Estimates for ideal, clean interfaces

crystal, method, work of separation W_sep [J m⁻²]
cubic CaO(100) grown on tetragonal Ba₂PbO₄(001), ML-r2SCAN+rVV10, 0.66